ML-r²SCAN+rVV10 gives the (10-11) surface of Np$_{8}$Te$_{3}$ (neptunium telluride) (R-3m) a work function φ of 3.3 eV.

ML-r²SCAN gives S$_{7}$Mo (Im-3m) a ħω_p of 2.5 eV.

ML-r²SCAN+rVV10 predicts that the titanium nitride (100)/zirconium oxysulfide (110) interface (remark: this method failed a lab check) has an interface separation energy of 1.1 J/m2.

ML-r²SCAN+rVV10 with HSE06 band edges predicts that monolayer PtTe2 on VS2 (remark: this method failed a lab check) has a Schottky barrier to the conduction band of 0.9 eV.

ML-r²SCAN with hybrid band edges predicts that the Sc$_{0.6}$Sb$_{0.4}$O$_{1.9}$/gallium nitride heterojunction (remark: a learned potential made the glass; this method failed a lab check) has a conduction band offset (CBO, Sc$_{0.6}$Sb$_{0.4}$O$_{1.9}$ relative to GaN) of 0.9 eV.

ML-r²SCAN predicts that Ba$_{2}$LaCu$_{5}$S$_{6}$ (barium lanthanum copper sulfide) (C2/m) has a predicted energy gap of 1.2 eV.

ML-HSE predicts that the (001) surface of Lu2CS (I-42d) (from the bulk band edges) has an E$_{vac}$ − E$_{VBM}$ of 4.3 eV.

ML-HSE predicts that RbCl$_{5}$ (rubidium chloride) (C2/m) has a predicted energy gap of 3.4 eV.

ML-HSE predicts that Y$_{2}$CoGeO$_{6}$ (P2$_{1}$/c) has an electronic contribution to the dielectric constant of 4.1.

ML-r²SCAN+rVV10 predicts that the (001) surface of AgInO(AsO4) (C2/m) has a γ$_{surf}$ of 0.8 J/m2.

ML-r²SCAN predicts that SrLa$_{7}$Ga$_{14}$P$_{2}$ (strontium lanthanum gallium phosphide) (P6/mmm) has a shear modulus of 51 GPa.

ML-HSE gives RhScSe$_{3}$ (rhodium scandium selenide) (C2/m) an electronic contribution to the dielectric constant of 12.

ML-r²SCAN+rVV10 gives C$_{12}$H$_{12}$ClHf$_{3}$O (P-1) an effective mass (holes) of 8 m₀.

ML-r²SCAN+rVV10 gives monolayer SnS on Mo(110) a work of adhesion W$_{adh}$ for rigid separation of 3.9 J/m2.

ML-r²SCAN predicts that ScMoO4 (C2/m) has a predicted energy gap of 0.6 eV.

ML-r²SCAN gives the (1 1 -3) surface of intermetallic Ta$_{6}$Mo (C2/m) a DFT-r2SCAN NH$_{3}$ adsorption energy of -1.2 eV.